Values estimated by a neural network for materials that may not exist (not first-principles results).

At the ML-r2SCAN+rVV10 level, a dilute Br solute on C's site in C (space group P63/mmc) shows a solution energy relative to the elemental solute of 5.79 eV.
At the ML-r2SCAN meta-GGA level, rhombohedral Tl3MoO3F3 (space group R3) (at a temperature of 300 K) shows a κ_lat without phonon-isotope scattering of 0.57 W m-1 K-1.
According to ML-r2SCAN+rVV10, double-layer CoC2N2S2 (remark: this method failed a lab check) has an energy per unit area required to separate the layers of 0.219 J m-2.
At the ML-r2SCAN meta-GGA level, tetragonal La7Y3Sc3Sn13Ir6Pd (space group P4mm) shows an estimated energy gap of 0.00 eV.
At the ML-r2SCAN+rVV10 level, Pd(111) on NaCl(110) (rock salt structure) (remark: this method failed a lab check) shows a reversible work per unit area to separate the interface into two free surfaces of 0.70 J m-2.
At the ML-r2SCAN meta-GGA level, indium silicon phosphorus lead oxide glass (In0.53Si0.32P0.12Pb0.03O1.765) (remark: a learned potential made the glass) shows a static dielectric constant of 10.1.
At the ML-r2SCAN+U level, monoclinic TmCoO3 (space group P21/c) shows a shear modulus of elasticity of 107 GPa.
According to ML-r2SCAN and r2SCAN+rVV10, orthorhombic Cs3OF (space group Pnma) has an electronic part of the relative permittivity (εel) of 3.23.